Ni replacing O (Ni_O) in barium arsenate (Ba3(AsO4)2) (R-3m) (defect formation energy minimized over growth conditions) was studied in ML-r²SCAN with HSE06 band edges (remark: further charges may be stable), where its defect formation energy at mid-gap equals 2.65 eV.